{"compound": "ordered Hg0.25Zn0.75S", "space_group": "Pmn2_1, No. 31", "method": "ML-r²SCAN shifted to the HSE06 gap+SOC", "estimated excess of the optical onset over the energy gap [eV]": 0.083}
{"compound": "Li2VCl4", "space_group": "Cmmm", "method": "ML-r²SCAN+U+rVV10 shifted to the HSE06 gap", "estimated excess of the optical onset over the energy gap [eV]": 0.302}
{"compound": "HfSeO4", "space_group": "C2/m, No. 12", "method": "ML-r²SCAN+U shifted to the HSE06 gap", "estimated excess of the optical onset over the energy gap [eV]": 0.211}
{"compound": "Rb3Sb", "space_group": "Fm-3m, No. 225", "method": "ML-r²SCAN+rVV10 shifted to the HSE06 gap", "estimated excess of the optical onset over the energy gap [eV]": 0.198}
{"compound": "CsRbDy2Se2SO", "space_group": "R3m, No. 160", "method": "ML-r²SCAN+rVV10 shifted to the HSE06 gap", "remark": "4f levels left out", "estimated excess of the optical onset over the energy gap [eV]": 0.466}
{"compound": "Ra6Bi2Ga12O27", "space_group": "R3, No. 146", "method": "ML-r²SCAN shifted to the HSE06 gap", "estimated excess of the optical onset over the energy gap [eV]": 0.173}
{"compound": "Gd7BiNb8O32", "space_group": "C2, No. 5", "method": "ML-r²SCAN shifted to the HSE06 gap", "estimated excess of the optical onset over the energy gap [eV]": 0.136}
{"compound": "Cs2HfIn2Te4", "space_group": "P2_1, No. 4", "method": "ML-r²SCAN+rVV10 shifted to the HSE06 gap", "estimated excess of the optical onset over the energy gap [eV]": 0.217}
{"compound": "ordered K0.5Na1.5BaO2", "space_group": "P2_1/m, No. 11", "method": "ML-r²SCAN+rVV10 shifted to the HSE06 gap", "estimated excess of the optical onset over the energy gap [eV]": 0.216}
{"compound": "BaBi2O4", "space_group": "R-3m, No. 166", "method": "ML-r²SCAN+rVV10 shifted to the HSE06 gap", "estimated excess of the optical onset over the energy gap [eV]": 0.177}
{"compound": "EuZnAsF", "space_group": "P4/nmm, No. 129", "method": "ML-r²SCAN shifted to the HSE06 gap", "estimated excess of the optical onset over the energy gap [eV]": 0.182}
{"compound": "TaMoO4", "space_group": "P2/c", "method": "ML-r²SCAN shifted to the HSE06 gap", "estimated excess of the optical onset over the energy gap [eV]": 0.191}
{"compound": "Ge2As2Se5", "space_group": "P-3m1", "method": "ML-r²SCAN shifted to the HSE06 gap", "estimated excess of the optical onset over the energy gap [eV]": 0.124}
{"compound": "Y2TaO5", "space_group": "P4_2/m, No. 84", "method": "ML-r²SCAN shifted to the HSE06 gap", "estimated excess of the optical onset over the energy gap [eV]": 0.157}
{"compound": "C6H14Cl4N2Pd", "space_group": "P-1", "method": "ML-r²SCAN+rVV10 shifted to the HSE06 gap", "estimated excess of the optical onset over the energy gap [eV]": 0.181}
{"compound": "Ba3Al2Bi4", "space_group": "C2/c, No. 15", "method": "ML-r²SCAN shifted to the HSE06 gap+SOC", "estimated excess of the optical onset over the energy gap [eV]": 0.185}
{"compound": "Lu6OsI10", "space_group": "P1", "method": "ML-r²SCAN+rVV10 shifted to the HSE06 gap", "estimated excess of the optical onset over the energy gap [eV]": 0.112}
{"compound": "Ge15H17ClN2O", "space_group": "P-1", "method": "ML-r²SCAN+rVV10 shifted to the HSE06 gap", "estimated excess of the optical onset over the energy gap [eV]": 0.120}
{"compound": "RbClO4", "space_group": "P-3m1, No. 164", "method": "ML-r²SCAN+rVV10 shifted to the HSE06 gap", "estimated excess of the optical onset over the energy gap [eV]": 1.193}
{"compound": "LiPuCl5", "space_group": "C2/c, No. 15", "method": "ML-r²SCAN+rVV10 shifted to the HSE06 gap", "estimated excess of the optical onset over the energy gap [eV]": 0.143}
{"compound": "KAuGaF6", "space_group": "C2, No. 5", "method": "ML-r²SCAN shifted to the HSE06 gap", "estimated excess of the optical onset over the energy gap [eV]": 0.051}
{"compound": "KHTiF6", "space_group": "P-31c", "method": "ML-r²SCAN shifted to the HSE06 gap", "estimated excess of the optical onset over the energy gap [eV]": 0.005}
{"compound": "CrTaF6", "space_group": "I4/mmm, No. 139", "method": "ML-r²SCAN shifted to the HSE06 gap", "estimated excess of the optical onset over the energy gap [eV]": 0.252}
{"compound": "Fr2Ti(NH2)6", "space_group": "P-3, No. 147", "method": "ML-r²SCAN shifted to the HSE06 gap", "estimated excess of the optical onset over the energy gap [eV]": 0.126}